rhombohedral Rh₂Pd₄TcMn₇ in R3̄m was studied in ML-r2SCAN, where its R(633 nm) equals 57.9 %. monoclinic C₉H₈Cl₂O in P2₁/c was studied in ML-r²SCAN+rVV10 shifted to the HSE06 gap, where its η_max of an ideal 0.5 μm thick solar cell (direct transitions only) equals 0.1 %. tetragonal Cu₆Cr₆La₃Ba₂C₇ in P4/mmm was studied in ML-r2SCAN, where its logarithmic derivative of the magnetic moment with respect to volume equals 1.62. Within ML-r2SCAN, hexagonal AgCe₃HS₇ in P6₃ (temp. 300 K) is found to have a lattice thermal diffusivity αL of 0.73 mm²/s.